Estimated by a model fitted to DFT

At the estimated r2SCAN+rVV10 level, Pnnm InS(100) on F-43m CdS(110) shows a work of separation of 0.59 J/m^2.